Estimates, from a fitted model

ML-estimated average atomic volume [Å³]:
Rb<sub>2</sub>Si<sub>4</sub>O<sub>9</sub> = 13.20
KNdCr2O8 = 15.13
RbErTe<sub>2</sub> = 36.2
VOs<sub>2</sub>H<sub>8</sub>F<sub>5</sub> = 9.55
K<sub>3</sub>SO<sub>3</sub> = 19.52
NdH3CSeO7 = 11.43
Zr<sub>5</sub>Al<sub>2.66</sub>Si<sub>0.34</sub> = 20.2
Ta3Rh = 16.79
Sr2AlHN2 = 15.72
Ba4Sb2Pd2Se9 = 28.8
P2<sub>1</sub> CaP<sub>3</sub>H<sub>16</sub>N<sub>4</sub>Ag<sub>11</sub> = 12.52
Tl<sub>2</sub>Mn<sub>3</sub>V<sub>2</sub>H<sub>2</sub>O<sub>10</sub> = 13.43
RbBaBO<sub>3</sub> = 17.10
HfCu<sub>2</sub>Se<sub>3</sub> = 20.8
Mn<sub>4</sub>SiAs<sub>4</sub>H<sub>12</sub>O<sub>22</sub> = 10.33
R-3 NaAl<sub>12</sub>H<sub>30</sub>B<sub>6</sub>C<sub>6</sub>Br = 10.78